Estimates from a network trained on simulations for real and hypothetical materials (not calculations):

* Ti2Sn3O10 (space group P21): ML-DFT (r2SCAN) mean lattice thermal conductivity with one isotope of each element at 300 K by the Boltzmann equation in r2SCAN 6.7 W/(m K)
* In0.1875Al0.125Ga0.6875As0.75P0.25/Zn0.5Hg0.5Se heterostructure, pseudomorphic on InP(001): ML-HSE06 with spin–orbit coupling (remark: this method failed a lab check) electron barrier from the first layer into the second -0.65 eV